Estimates for ideal, clean interfaces

Calculations on Fddd TiGe2(010) on P-62m TaN(10-10) with estimated r2SCAN+rVV10 yield a W_sep of 3.08 J/m^2.
Calculations on a film of LaMg(100) on ZrPtGe(001) with estimated r2SCAN+rVV10 yield a W_sep of 3.48 J/m^2.